{"compound": "crystalline AlHf deposited on amorphous Al2O3", "method": "ML-DFT (r2SCAN)", "remark": "a learned potential made the glass; this method failed a lab check", "effective work function [eV]": 3.66}
{"compound": "Pd3Ti deposited on amorphous HfO2", "method": "ML-DFT (r2SCAN)", "remark": "a learned potential made the glass; this method failed a lab check", "effective work function [eV]": 4.25}